Approximate values from a learned model for materials that may not exist

When Ni at the Bi position (NiBi) in α-NaFeO2-type KBiS2 is calculated with ML-r²SCAN+rVV10 with HSE06 band edges (remark: further charges may be stable), the transition level above valence band (0/-1) is 0.64 eV.
We ran ML-r²SCAN with HSE06 band edges on an Y monovacancy (VY) in Y6TeO12 (R-3) (remark: further charges may be stable) and found that its transition level above valence band (0/-1) is 1.81 eV.
We ran ML-HSE06 on a Te antisite on the S site (TeS) in CuBTeS (Cc) (remark: further charges may be stable) and found that its transition level above valence band (0/-1) is 1.85 eV.
When Ge at the Sb position (GeSb) in K6Na3GaSb4 (P63/mmc) is calculated with ML-HSE06 (remark: further charges may be stable), the transition level above valence band (0/-1) is 0.90 eV.
When a vanadium antisite on the Nb site in Wadsley–Roth Nb9VO25 is calculated with ML-r²SCAN with HSE06 band edges (remark: further charges may be stable), the transition level above valence band (0/-1) is 2.56 eV.
When F at the S position (FS) in GeS2 (I41/acd) is calculated with ML-HSE06 (remark: further charges may be stable), the transition level above valence band (0/-1) is 2.02 eV.
When Al at the Sn position (AlSn) in MgSnN2 (Pna21) is calculated with ML-HSE06 (remark: further charges may be stable), the transition level above valence band (0/-1) is 0.52 eV.
We ran ML-HSE06 on Si at the As position (SiAs) in CdGeAs2 (I-42d) (remark: further charges may be stable) and found that its transition level above valence band (0/-1) is 0.06 eV.
When the O self-interstitial (O(i)) in Cs2PdO2 (Immm) is calculated with ML-r²SCAN with HSE06 band edges (remark: further charges may be stable), the transition level above valence band (0/-1) is 1.50 eV.
When Pd on Zn's site in Zn2SiO4 (Pnma) is calculated with ML-DD-RSH-CAM (remark: further charges may be stable), the transition level above valence band (0/-1) is 5.88 eV.
We ran ML-r²SCAN+rVV10 with HSE06 band edges on a Ge monovacancy (VGe) in GeSe2 (P21/c) (remark: further charges may be stable) and found that its transition level above valence band (0/-1) is 1.65 eV.
When Li at the Zn position (LiZn) in LaZnAsO (P4/nmm) is calculated with ML-r²SCAN with HSE06 band edges (remark: further charges may be stable), the transition level above valence band (0/-1) is 0.01 eV.
When Mg on Ga's site in GaTeCl (Pnnm) is calculated with ML-r²SCAN+rVV10 with HSE06 band edges (remark: further charges may be stable), the transition level above valence band (0/-1) is 0.93 eV.
We ran ML-r²SCAN with HSE06 band edges on the Al self-interstitial (Al(i)) in Ca3Al2As4 (C2/c) (remark: further charges may be stable) and found that its transition level above valence band (0/-1) is 1.35 eV.
When Sr at the Sc position (SrSc) in Sc2Si2O7 (Fd-3m) is calculated with ML-r²SCAN with HSE06 band edges (remark: further charges may be stable), the transition level above valence band (0/-1) is 1.11 eV.
When Sm at the F position (SmF) in Nd2OSeF2 (P63/m) is calculated with ML-r²SCAN with HSE06 band edges (remark: further charges may be stable; 4f levels left out), the transition level above valence band (0/-1) is 2.79 eV.
We ran ML-r²SCAN+rVV10 with HSE06 band edges on Ge at the As position (GeAs) in CdIn4As4S (R3m) (remark: further charges may be stable) and found that its transition level above valence band (0/-1) is 0.04 eV.
We ran ML-DD-RSH-CAM on a Zn antisite on the S site (ZnS) in Li3Zn4AsS8 (P-4) (remark: further charges may be stable) and found that its transition level above valence band (0/-1) is 2.60 eV.
When In at the Mo position (InMo) in CsRbMoSeS2 (C2/m) is calculated with ML-HSE06 (remark: further charges may be stable), the transition level above valence band (0/-1) is 1.09 eV.
When a La monovacancy (VLa) in La2AgBiS5 (Pnma) is calculated with ML-r²SCAN with HSE06 band edges (remark: further charges may be stable), the transition level above valence band (0/-1) is 0.28 eV.
When N at the S position (NS) in As2S3 (P21/c) is calculated with ML-r²SCAN+rVV10 with HSE06 band edges (remark: further charges may be stable), the transition level above valence band (0/-1) is 0.82 eV.
When Mg at the Al position (MgAl) in Ca4Al2Si2O11 (C2) is calculated with ML-DD-RSH-CAM (remark: further charges may be stable), the transition level above valence band (0/-1) is 2.06 eV.
When a K antisite on the Cd site (KCd) in KCdSeBr (Pmma) is calculated with ML-r²SCAN+rVV10 with HSE06 band edges (remark: further charges may be stable), the transition level above valence band (0/-1) is 0.86 eV.
We ran ML-DD-RSH-CAM on N at the O position (NO) in Dy2O3 (Ia-3) (remark: further charges may be stable; 4f levels left out) and found that its transition level above valence band (0/-1) is 3.58 eV.